{"formula": "BaₓCa₁₋ₓTiO₃ (x = 0.5)/SrSnO₃, (001) orientation, at the in-plane lattice constant of Ba₀.₅Ca₀.₅TiO₃", "xc": "an ML model of a dielectric-dependent hybrid with spin–orbit coupling", "remark": "this method failed a lab check", "valence band step from SrSnO₃ to Ba₀.₅Ca₀.₅TiO₃ [eV]": 0.99}
{"formula": "CaO₂", "sg": "P3̄m1", "case": "(0001) slab, from the bulk band edges", "xc": "ML-HSE06", "E_vac − E_VBM [eV]": 6.87}
{"formula": "NiGe(001) contact to MgMoN₂(0001), lattice match 3", "xc": "ML-r2SCAN+rVV10 with HSE06 band edges", "remark": "this method failed a lab check", "electron barrier height [eV]": 1.48}
{"formula": "Cu₃Au(111) in contact with SiO₂(100) (rutile type)", "xc": "ML-r2SCAN+rVV10 with HSE06 band edges", "electron barrier height [eV]": 2.55}
{"formula": "LaLuO3/LaScO3 on PrScO3(001)", "xc": "an ML model of a dielectric-dependent hybrid with spin–orbit coupling", "remark": "this method failed a lab check", "valence band step from LaScO₃ to LaLuO₃ [eV]": 0.40}
{"formula": "AlₓGa₁₋ₓN (x = 0.1875)/MgₓZn₁₋ₓO (x = 0.375), (0001) orientation, at the in-plane lattice constant of GaN", "xc": "ML-HSE06 with spin–orbit coupling", "remark": "this method failed a lab check", "valence band step from Mg₀.₃₇₅Zn₀.₆₂₅O to Al₀.₁₈₇₅Ga₀.₈₁₂₅N [eV]": 0.13}
{"formula": "SrFeGe", "sg": "P4/nmm", "xc": "ML-r2SCAN+rVV10", "plasma energy [eV]": 0.72}
{"formula": "C2/c Lu2SiO5(10-1) on P2/c GdTaO4(010)", "xc": "ML-r2SCAN+rVV10 with HSE06 band edges", "remark": "4f levels left out", "valence band step from GdTaO₄ to Lu₂SiO₅ [eV]": 0.39}
{"formula": "Al₀.₁₂₅Ga₀.₈₇₅As₀.₃₇₅Sb₀.₆₂₅/Ge, (001) orientation, at the in-plane lattice constant of Ge", "xc": "ML-HSE06 with spin–orbit coupling", "remark": "this method failed a lab check", "conduction band step from Al₀.₁₂₅Ga₀.₈₇₅As₀.₃₇₅Sb₀.₆₂₅ to Ge [eV]": -0.21}
{"formula": "Rb₆Li₃Zn₃Sn₂Br₁₉", "sg": "Pm", "xc": "ML-r2SCAN+rVV10", "hole mass [m₀]": 2.07}
{"formula": "Zr", "sg": "P6/mmm", "case": "dilute Mg solute", "xc": "ML-r2SCAN", "solution energy referenced to the solute's elemental chemical potential [eV]": 0.26}
{"formula": "Ca7U2Ge2IrO18", "sg": "P21", "xc": "ML-r2SCAN and HSE06", "high-frequency dielectric constant": 3.82}
{"formula": "amorphous Cr72Si28 oxynitride with 44% N", "xc": "ML-r2SCAN+rVV10", "remark": "a learned potential made the glass", "formation energy relative to the pure elements [eV/atom]": -1.73}
{"formula": "Mn₃Pd₁₂RuAu₆", "sg": "P4/m", "xc": "ML-r2SCAN", "estimated band-gap energy [eV]": 0.00}
{"formula": "LaIrSi", "sg": "P-62m", "xc": "ML-r2SCAN", "enthalpy of formation [eV/atom]": -0.92}
{"formula": "Sr3HfO5", "sg": "C2", "case": "neutral Hf vacancy, Hf-rich", "xc": "ML-r2SCAN+U", "formation energy [eV]": 15.58}
{"formula": "Si₁₋ₓGeₓ (x = 0.84375)/Si₁₋ₓGeₓ (x = 0.5), (001) orientation, at the in-plane lattice constant of Si₀.₄₃₇₅Ge₀.₅₆₂₅", "xc": "ML-HSE06 with spin–orbit coupling", "remark": "this method failed a lab check", "valence band step from Si₀.₅Ge₀.₅ to Si₀.₁₅₆₂₅Ge₀.₈₄₃₇₅ [eV]": 0.35}
{"formula": "La₂Zr₂O₇(110)/tetragonal BaTiO₃(110) interface", "xc": "ML-r2SCAN+rVV10", "remark": "this method failed a lab check", "interface separation energy [J/m²]": 1.05}
{"formula": "BaMg3Ag19TeF25", "sg": "P-1", "xc": "ML-HSE06", "estimated band-gap energy [eV]": 1.42}
{"formula": "In₀.₁₈₇₅Al₀.₆₈₇₅Ga₀.₁₂₅As/ZnS, (001) orientation, at the in-plane lattice constant of ZnS", "xc": "ML-HSE06 with spin–orbit coupling", "remark": "this method failed a lab check", "conduction band step from In₀.₁₈₇₅Al₀.₆₈₇₅Ga₀.₁₂₅As to ZnS [eV]": 0.38}
{"formula": "amorphous Zr oxynitride with 43% N", "xc": "ML-r2SCAN+rVV10", "remark": "a learned potential made the glass", "mass density ρm [g/cm^3]": 5.59}
{"formula": "AlAs₁₋ₓPₓ (x = 0.5625)/Hg₀.₁₂₅Zn₀.₅Cd₀.₃₇₅S, (001) orientation, at the in-plane lattice constant of GaAs", "xc": "ML-HSE06 with spin–orbit coupling", "remark": "this method failed a lab check", "valence band step from Hg₀.₁₂₅Zn₀.₅Cd₀.₃₇₅S to AlAs₀.₄₃₇₅P₀.₅₆₂₅ [eV]": 0.74}
{"formula": "BaLaAgSe3", "sg": "C2/m", "case": "neutral Se vacancy, Se-rich", "xc": "ML-HSE06+D3", "formation energy [eV]": 2.76}
{"formula": "Pt₂MgSn", "sg": "I4/mmm", "case": "single Mg ↔ Sn site swap, charge: 0", "xc": "ML-r2SCAN", "energy cost of swapping two nearby atoms [eV]": 0.31}
{"formula": "PbLa₃VO₈", "sg": "Cmcm", "case": "La vacancy (Vac_La), optimal growth conditions for forming the defect", "xc": "ML-r2SCAN with HSE06 band edges", "remark": "further charges may be stable", "energy of defect formation with the Fermi level at the gap centre [eV]": 1.80}
{"formula": "single-layer InSe contacted by TaC(100)", "xc": "ML-r2SCAN+rVV10 with HSE06 band edges", "remark": "this method failed a lab check", "electron barrier height [eV]": -0.01}
{"formula": "CaLaAg₄", "sg": "F4̄3m", "case": "(310) slab", "xc": "ML-r2SCAN", "surface energy per unit area [J/m²]": 0.89}
{"formula": "MgCr₆Sn", "sg": "Cmcm", "case": "(011) slab", "xc": "ML-r2SCAN+rVV10", "electron work function [eV]": 3.96}
{"formula": "amorphous Si69Sc26Mg5 oxide", "xc": "ML-r2SCAN", "remark": "a learned potential made the glass", "estimated electronic band gap taking tail states into account [eV]": 4.34}
{"formula": "bilayer AuTeCl", "xc": "ML-r2SCAN+rVV10", "remark": "this method failed a lab check", "separation work [J/m²]": 0.272}
{"formula": "BaSeO₃(H₂O) bilayer", "xc": "ML-r2SCAN+rVV10", "remark": "this method failed a lab check", "separation work [J/m²]": 0.333}
{"formula": "amorphous Y₀.₆₈Al₀.₃₂O₁.₅", "xc": "ML-r2SCAN with HSE06's shift", "remark": "a learned potential made the glass; this method failed a lab check", "estimated optical band gap (Tauc) [eV]": 5.48}